These calculated values have been blurred a little, so none is exact.

The approximate HSE06 result for the metastable (2-/3-) level relative to the valence band maximum of Mg on Hf's site next to N on O's site in monoclinic HfO2 (P21/c) is about 1.93 eV.
Result for a complex of a substitutional Na impurity at the Cd site and a substitutional In impurity at the Cd site in CdTe (cadmium telluride), approximate HSE06 level, binding energy of the complex for neutral pair from neutral constituents (energy released on pairing): about 2.1 eV.
Turning to In₀.₅Ga₀.₅P on GaAs(001) with Cu incorporated interstitially at the interface (1.56×10¹⁴ per cm²), the approximate HSE06 E_seg (relative to bulk In₀.₅Ga₀.₅P) amounts to 0.14 eV.
Within the approximate r2SCAN approximation, the E_seg (relative to bulk Si₀.₅Ge₀.₅) for P substituting for Ge or Si at the interface between Si₀.₅Ge₀.₅ and the Ge(001) substrate (0.78×10¹⁴ per cm²) (remark: the alloy is an ordered stand-in) takes the value about -0.03 eV.
With approximate HSE06, the energy of partitioning from GaN into In₀.₂₅Ga₀.₇₅N for scandium substituted for gallium or indium at the interface between In₀.₂₅Ga₀.₇₅N and the GaN(0001) substrate (2.85×10¹⁴ per cm²) (remark: a nearly equal site gives another shift) is about -0.13 eV.
With the approximate HSE06 functional, the binding energy of the complex for EF = Ev + Eg/2 (energy released on pairing) for a complex of a Li interstitial defect and a substitutional Cu impurity at the Zn site in ZnO (zinc oxide) works out to about 0.2 eV.
Approximate r2SCAN (VASP, relaxed) segregation energy relative to the bulk for As for Si in the film (site 6, with 2 Ti, 2 Ge and 1 Si as neighbours) at a contact of amorphous Ti0.50(Si,Ge)0.50 on Si0.5Ge0.5, wide sample 6: -1.37 eV.
With the approximate r2SCAN functional, the work of adhesion Wad for rigid separation for crystalline Hf₃ZrC₄ in contact with amorphous HfO₂, interfacial oxygen 4.5 nm⁻² (remark: a learned potential made the glass) works out to 3.22 J m⁻².
In the case of a complex of a substitutional Zn impurity at the Sn site and a substitutional Ga impurity at the Sn site in rutile tin dioxide (P4₂/mnm), the (2-/3-) level relative to the valence band maximum from approximate PBE0 is about 2.29 eV.
Estimated work of adhesion W_adh for rigid separation for monolayer PtTe₂ on a Co(0001) electrode (approximate r2SCAN+rVV10): 1.20 J m⁻².
